Values estimated by a neural network (not calculations)

Ca2Pd4Bi3 (Cmce) by ML-DFT-r2SCAN → lowest Drude plasma frequency 2.91 eV
ScAs$_{3}$Sn$_{2}$ (Cmmm, #65) by ML-DFT-r2SCAN → lowest Drude plasma frequency 3.38 eV
Pd$_{27}$Ir$_{2}$Fe$_{3}$In$_{6}$Mn$_{4}$ (Pnma, #62) by ML-DFT-r2SCAN → lowest Drude plasma frequency 2.52 eV
ScSi$_{2}$ (P6/mmm, #191) by ML-DFT-r2SCAN → lowest Drude plasma frequency 5.63 eV
CuPd$_{4}$Sr$_{2}$Sb$_{3}$ (P-4m2, #115) by ML-DFT-r2SCAN → lowest Drude plasma frequency 3.25 eV
ZnRh$_{2}$LaP (P4/nmm, #129) by ML-DFT-r2SCAN → lowest Drude plasma frequency 3.28 eV
Sn$_{2}$Ti$_{2}$N (P6$_{3}$/mmc, #194) by ML-DFT-r2SCAN → lowest Drude plasma frequency 2.37 eV
LaPr3Y12Zn12Au4 (P4/mmm) by ML-DFT-r2SCAN → lowest Drude plasma frequency 2.08 eV